Output of a DFT surrogate

formula  space group  case  method  result
Nb3PrO9  P2_1/c  at 300 kelvin  ML-r²SCAN  isotopically pure lattice thermal conductivity 2.43 W/(m K)
FeNSe  P2_1/c  at 300 kelvin  ML-r²SCAN  isotopically pure lattice thermal conductivity 7.2 W/(m K)
Ca2Zn2P3  C2  at 300 K  ML-r²SCAN  isotopically pure lattice thermal conductivity 3.02 W/(m K)
Na6SeS5  P-62m  at 300 kelvin  ML-r2SCAN+rVV10  isotopically pure lattice thermal conductivity 1.46 W/(m K)
LiTlHg2Te2O2F14  P1  at 300 K  ML-r2SCAN+rVV10  isotopically pure lattice thermal conductivity 0.50 W/(m K)
Bi7GaNbSb7O25  P2_1/m  temperature: 300  ML-r²SCAN  mean lattice thermal conductivity with one isotope of each element at 300 K by the Boltzmann equation in r2SCAN 1.15 W/(m K)
La2SiPd2Pt7O22  C2  temperature: 300  ML-r²SCAN  mean lattice thermal conductivity with one isotope of each element at 300 K by the Boltzmann equation in r2SCAN 15.3 W/(m K)
GaTl3Y2Te6  C2  -  ML-r2SCAN+rVV10  mean lattice thermal conductivity with one isotope of each element at 300 K by the Boltzmann equation in r2SCAN 0.42 W/(m K)
In2Ag2CO6  C2/m  at 300 kelvin  ML-r²SCAN  isotopically pure lattice thermal conductivity 5.6 W/(m K)
LaSb3O9  P2_1/m  at 300 kelvin  ML-r²SCAN  isotopically pure lattice thermal conductivity 6.7 W/(m K)
PbIn2O4F2  Pnma  -  ML-r²SCAN  mean lattice thermal conductivity with one isotope of each element at 300 K by the Boltzmann equation in r2SCAN 4.4 W/(m K)
Ag6Al2Mg3TeO12  P2_1/c  at 300 kelvin  ML-r²SCAN  isotopically pure lattice thermal conductivity 10.6 W/(m K)